Calculated results with some random noise added

monoclinic ZrO2 (space group P21/c), C_O-H_i pair by approximate HSE06 -> transition level above valence band (+3/+1) 2.92 eV
monoclinic Ga2O3, Ti on the Ga sublattice as a nearest neighbour of substitutional F on the O site by approximate HSE06 -> +2/+1 level, VBM-referenced 2.59 eV
4H-SiC (space group P63mc), Ga at a Si site beside Be on the Si site by approximate HSE06 -> transition level above valence band (-2/-3) 1.29 eV